Throughout this document, values are a machine-learned model's estimates of what the named functional would produce, not calculations or measurements. Some random noise has been added.

With ML-predicted r²SCAN+rVV10, the relaxed separation work for Ru(0001) on LiTaO₃(10-10) (lithium niobate type) with oxygen at 10.7 atoms per nm² between them (remark: this method failed a lab check: a work of adhesion's change between two substrates) is 0.5 J/m².
The entry for Ta(110) on TiSi₂(010) (C54 structure) with oxygen at 0.81 monolayer coverage trapped beneath the film (remark: not checked against measurements) records the ML-predicted r2SCAN meta-GGA relaxed separation energy per unit area as about 1.4 J/m².
The table lists the ML-predicted r²SCAN+rVV10 relaxed adhesion energy (work per area to split the interface, minimized over which surface keeps the impurity) for ScPO₄(100) (zircon type) covered first with hydrogen at a dose of 1.1e15 cm^-2 and then with Rh(001) (remark: this method failed a lab check: a work of adhesion's change between two substrates) as about 0.6 J/m².
According to ML-predicted r²SCAN+rVV10, the relaxed film-substrate work of separation for the Sn(100)-on-KCl(001) (rock salt type) interface carrying 1.2e15 atoms/cm² of chromium (remark: this method failed a lab check: a work of adhesion's change between two substrates) equals 0.21 J/m².
Estimated interfacial work of separation for Ag(111)/Ta₃N₅(110) (pseudobrookite type) with 1.2e15 boron atoms per square centimetre between film and substrate (remark: this method failed its lab check) (ML-predicted r²SCAN+rVV10): 1.4 J/m².
At the ML-predicted r²SCAN+rVV10 level, the relaxed work of separation for a film of Pt(001) on PdCoO₂(01-12) (delafossite type) with a sheet density of 4.4e14 chromium atoms per cm² at the interface (remark: this method has passed no lab check, and failed one on pairs that react) is about 2.61 J/m².
The ML-predicted r2SCAN meta-GGA functional places the relaxed separation energy per unit area for Nb(110)/HfO₂(-111) (baddeleyite structure) with 4.6 atoms/nm² of boron between film and substrate (remark: not checked against measurements) at 1.7 J/m².
Modelling a layer of Sb(0001) on a substrate of LaGaO₃(120) (orthorhombic perovskite type) with sulfur impurities at 5.4e14 cm⁻² sandwiched between them (remark: not checked against measurements) with ML-predicted r2SCAN meta-GGA, one finds that the relaxed work of adhesion is 0.1 J/m².
Our ML-predicted r²SCAN+rVV10 estimate of the relaxed interfacial work of separation for a layer of Al(001) on a substrate of MoSi₂(001) (molybdenum disilicide type) with a sheet density of 1.3e15 phosphorus atoms per cm² sandwiched between them (remark: this method has passed no lab check, and failed one on pairs that react) is 1.6 J/m².
